Estimates, from a fitted model

ML-estimated thermal conductivity [W/(m K)]:
LaInTe$_{3}$, 0.66
Eu$_{2}$SrO$_{4}$ (Pnma, no. 62), 2.96
BaSiP$_{2}$, 4.03
Rb$_{2}$BiI$_{3}$Cl$_{2}$, 0.285
Zn$_{0.31}$Mg$_{0.69}$Se, 3.80
Se$_{0.92}$O$_{0.08}$, 0.92
BaTe$_{4}$SnCu$_{2}$, 0.87
Gd$_{2.9}$Pb$_{0.1}$Fe$_{5}$O$_{12}$ (Ia$\bar{3}$d, no. 230), 4.47
Cd0.05Zn0.95Te, 6.4
Pnma Tl0.9Rb0.1SnBr3, 0.301
Nd2SiTe5, 0.81
Zr$_{0.9}$Ge$_{0.1}$As$_{1.58}$Se$_{0.39}$, 3.82
SrEu2MgGeO7, 3.79
K$_{9}$YTe$_{6}$ (I4/mcm, no. 140), 0.88
NaAg$_{5}$Se$_{3}$, 0.258
Cu0.4Ag0.6I, 0.363